Values estimated by a neural network for possibly hypothetical materials:

rhombohedral Ta2InNi3RhO11 (R-3c, no. 167), vanadium-for-Rh substitution; ML-HSE06 (remark: further charges may be stable); (+/0) charge transition level above the VBM: 1.5 eV
DyTh2Sc6GaSn2 (P2/m); ML-r2SCAN; Drude plasma energy ħΩ_p: 2.2 eV